ML-r2SCAN gives Rh1 Ta1 W6 (space group P4/nmm) a ΔEf of -0.04 eV per atom.
ML-r2SCAN+rVV10 gives I2 La1 O2 U1 (space group P4mm) a ΔEf of -2.84 eV per atom.
ML-r2SCAN gives Pd4 Rh1 (space group R3̄m) a ΔEf of 0.05 eV per atom.
ML-r2SCAN gives Cu3 Gd2 Sn4 Zn1 (space group P4̄m2) a ΔEf of -0.39 eV per atom.
ML-r2SCAN predicts that Ga5 La1 Ni6 (space group Cmmm) has a ΔEf of -0.41 eV per atom.
ML-r2SCAN+rVV10 gives As1 Br2 Ca3 Cl1 (space group P4/mmm) a ΔEf of -2.13 eV per atom.
ML-r2SCAN+U predicts that MgNiGa2Cr2O8 (space group P21/c) has a ΔEf of -2.27 eV per atom.
ML-r2SCAN gives Cd1 Rh1 Ru2 Sr2 (space group P1̄) a ΔEf of -0.09 eV per atom.
ML-r2SCAN gives Co1 Fe1 Ge1 Mg2 Sn1 (space group Cm) a ΔEf of -0.06 eV per atom.
ML-r2SCAN+rVV10 predicts that Al1 S4 Sc1 Tl2 (space group R3̄m) has a ΔEf of -1.27 eV per atom.
ML-r2SCAN gives As3 V5 (space group P6₃/mcm) a ΔEf of -0.52 eV per atom.
ML-r2SCAN predicts that Y3La2Pd2 (space group C2/m) has a ΔEf of -0.49 eV per atom.
ML-r2SCAN gives Ca2HfSiO6 (space group I4/m) a ΔEf of -3.39 eV per atom.
ML-r2SCAN gives Cs1 Hg1 Se3 Y1 (space group R3̄) a ΔEf of -1.44 eV per atom.
ML-r2SCAN gives SmMoSbO6 (space group P-1) a ΔEf of -2.46 eV per atom.
ML-r2SCAN gives Ca8 Mn1 Rh7 Zn12 (space group P3m1) a ΔEf of -0.43 eV per atom.